Estimates, from a fitted model

compound | ML-estimated volume per atom [Å³]
Ca1 H2 K2 O9 Te2 is 13.62
Cu3 O12 Ru4 Sr1 is 10.39
Ca3Tl2 is 31.7
B1 F5 Mn1 is 13.05
Cr1 Ge1 Tb1 is 19.58
Sr0.92Ca0.08IrO3 is 12.35
Sr2Cd2NCl2F3 is 18.37
Cl6TiTl2 is 26.3
Dy6Si4S17 is 21.7
NaDyMg4SiS8 is 20.8
Ag2 K2 O4 Sn1 [C2/c] is 18.80
SnGeO4 is 10.64
F6 Ir1 Se2 is 15.88
Al2 Mg2 Sr3 is 31.8
Cl1 H3 Mn2 O3 is 11.70
Ba1 C6 F4 Se2 is 16.33